{"formula": "Zr4CuPb2", "sg": "I4/mcm", "xc": "ML-r²SCAN", "formation enthalpy with spin-orbit coupling [eV atom⁻¹]": -0.28}
{"formula": "SrMgGa3", "sg": "I-4m2", "xc": "ML-r²SCAN", "C33 [GPa]": 111}